Cs3KSc7AsS14 in P21
functional: ML-r2SCAN+rVV10
compression modulus: 40.6 GPa

KDy2ZnO4 in Pc
functional: ML-r2SCAN+U
compression modulus: 93 GPa

TaV2P6 in No. 216
functional: ML-r2SCAN+rVV10
compression modulus: 160 GPa

Ir2O in No. 141
functional: ML-r2SCAN
compression modulus: 271 GPa